Estimates, from a fitted model

For each compound: ML-estimated bulk modulus [gigapascals]; ML-estimated enthalpy of formation ΔH_f [eV/atom]; ML-estimated linear thermal expansion coefficient [ppm/°C]; ML-estimated thermal conductivity [W/(m K)]
Sm2Zr3Si3NiSn6: 93 -0.68 11.9 11
Sr2CaBa2(BiS4)2: 44.3 -1.70 14.6 0.68
La3BiO: 73 -1.78 12.8 10
Ti2CSe: 172 -1.21 10.5 21
Tm2Pt2O7: 217 -2.25 7.1 5.6
Zr2.25Co2Sn0.75: 138 -0.51 9.6 9
FMn: 72 -2.09 14.7 5.6
GdO0.98S0.02: 152 -3.14 11.9 14